Estimates, from a fitted model

ML-estimated band-gap energy [electron-volts]
Sr$_3$Tb$_{0.1}$Yb$_{0.9}$RhO$_6$: 2.28
CeV6InCo6O24: 1.81
Mg$_4$K$_{10}$Si$_4$S$_{17}$: 3.86
Zn2Ti0.45Te2.55O8: 3.71
Cs$_2$TeS$_3$: 2.40
FePS$_{0.36}$Se$_{2.64}$: 1.32
Sr$_{0.95}$Ba$_{0.05}$Zn$_2$Sb$_2$: 0.18
Rb2Ca(SeO3)2 [R-3m]: 5.25